Estimates, from a fitted model

# ML-estimated enthalpy of formation [eV/atom]; ML-estimated bulk modulus B [GPa]; ML-estimated melting point [K]; ML-estimated thermal conductivity [W/(m K)]; ML-estimated atomic volume Ω [Å³]
Zn0.8Hg0.2S0.89 -0.8, 71, 1490, 1.92, 20.8
Bi3Y4 -0.9, 65, 2018, 1.34, 28.7
In4Al2Te9 -0.54, 25.2, 997, 0.77, 34.2
thallic bromide -0.58, 12.7, 427, 0.433, 33.8
CoSn3 -0.11, 89, 957, 14.2, 20.8
N6Br6 0.23, 7.5, 237, 2.03, 28.0
CdYb2Br8 -1.8, 17.9, 850, 0.75, 31.5
Ga2BeS4 -1.0, 62, 1443, 5.8, 19.17
CaCu -0.10, 35.3, 847, 89, 25.1
TiO3 (P6_3/mcm) -2.5, 82, 1214, 4.86, 11.27
BiScEu2O7 -2.9, 153, 1974, 2.44, 13.43
Cs6CdO4 -1.3, 24.3, 857, 0.69, 28.1
Nb0.82Mo0.18O2 -2.7, 196, 1832, 2.03, 11.70
TiLi2Br6 -1.5, 15.3, 622, 0.86, 26.2
Ag2MnSc2Te5 -0.8, 43.5, 1250, 0.95, 27.0
Ir3S4 -0.47, 181, 1688, 17.0, 15.94
Mn2TeO4 -1.7, 72, 1346, 1.73, 14.21
W5Sc2O13 -2.5, 207, 2075, 5.2, 11.34
Co2B2Se5 -0.33, 44.2, 1105, 5.4, 17.88
W3Cl4O7 (P2_1/c) -1.8, 29.5, 742, 2.94, 18.91
W6NiO13 -1.9, 247, 1867, 7.6, 10.83
AgBAs2O7 -1.5, 64, 981, 2.70, 12.36
HN3 0.43, 9.3, 304, 3.22, 10.90
Cu0.99Ni0.01Au -0.07, 161, 1205, 170, 14.42
PbAgNS 0.16, 51, 866, 1.51, 20.1
Li4Br2O -1.9, 37.4, 964, 1.68, 15.39
PbIr2Ag2Eu2O9 -1.6, 135, 1409, 2.13, 13.86
Yb3Mn4Si4 -0.55, 94, 1528, 4.01, 17.31
SmOGa4 -1.0, 78, 1043, 14.8, 17.92
Co4.1Mo8.9 0.01, 271, 1869, 17.5, 13.92
Rh2GaV -0.54, 214, 1688, 8.6, 13.64
BiEu -1.1, 40.5, 1506, 4.54, 34.8